Estimates, from a fitted model

For each compound: ML-estimated band gap [electronvolts]; ML-estimated Debye temperature [kelvin]
Cs₂AgYBr₀.₉₅I₅.₀₅ | 3.5 116
VSe0.3O1.7 | 0.65 411
Li₅CdSiSbS₇ | 2.8 291
Rb2TbWI9 | 1.4 98.3
KNbSO6 | 3.6 348
BaCu₀.₈Mg₀.₂SeF | 2.7 266
Ba1.88Ta13.8Nb1.2O32 | 0.28 391
gadolinium scandium selenide (Gd₀.₁₉Sc₁.₈₁Se₃) | 1.3 286
Al₂Ag₂GeS₆ (Cc) | 2.9 268
CsIn5S7.92Te0.08 | 2.2 214
KSmSe2 | 3.0 230
cadmium mercury selenide (Cd₀.₉₈Hg₀.₀₂Se) | 1.6 180
La₂V₁.₇Ta₀.₃IO₉ | 3.4 329
SrAg₂SiSe₄ | 1.6 183
Sb3GaS6 | 1.8 219
sodium samarium lanthanum sulfide (NaSm₀.₈La₀.₂S₂) | 3.3 288